Estimated by a model fitted to DFT

compound; method; remark; interface separation energy [J/m^2]
CuAl2 (110) on a Ni (111) substrate; estimated r2SCAN+rVV10; -; 4.21
Ir2P (110) on a Mg (10-10) substrate; estimated r2SCAN+rVV10; -; 2.94
P213 PdGa(110) on P2/c InTaO4(010); estimated r2SCAN+rVV10; this method failed a lab check: work of separation; 1.2
Pm-3m TbZn(100) on Fd-3m Ge(110); estimated r2SCAN+rVV10; this method failed a lab check: work of separation; 2.61
BP (111)B on a MgBr2 (0001) substrate; estimated r2SCAN+rVV10; -; 0.22
Pd3Te2 (110) on an Ag3Sn (100) substrate; estimated r2SCAN+rVV10; -; 1.6
AcH2 (110) on a WSi2 (001) substrate; estimated r2SCAN+rVV10; -; 1.7
Fe3O4 (110) on a monoclinic Ga2O3 (100) substrate; estimated r2SCAN+rVV10; this method failed a lab check: work of separation; 1.06